# Properties predicted by machine learning for possibly hypothetical materials (not calculations)

Formula; Symmetry; Method; Remark; Result
Sr(111) on W5Si3(101) (W5Si3 structure); -; ML-r2SCAN+rVV10; this method failed a lab check; ideal work of separation 2.20 J m⁻²
BaGe₃Se₇; Pmn2₁; ML-DFT (r2SCAN); -; shear modulus G 11.9 GPa